Estimates, from a fitted model

# ML-estimated highest optical mode frequency [cm^-1]; ML-estimated atomic volume [Å³]; ML-estimated bulk modulus [GPa]; ML-estimated formation enthalpy per atom [eV/atom]
rhombohedral AlCl₆H₂Li (#166): 1470 19.61 16.2 -1.5
Br<sub>8</sub>Ga<sub>2</sub>Ni (C2/c): 323 30.2 13.2 -0.9
GaGeTe<sub>3</sub> (R-3): 299 29.8 35.2 -0.27
Zr0.33Cr0.67N0.73: 607 10.73 217 -1.0
BP0.3As0.7 (F-43m): 779 12.95 157 -0.32
Ce2Mo2C3: 787 15.35 145 -0.42
Sr5Hf3F22: 577 13.61 64 -4.2
MgFeCuBiO5 (P4mm): 687 12.14 91 -1.7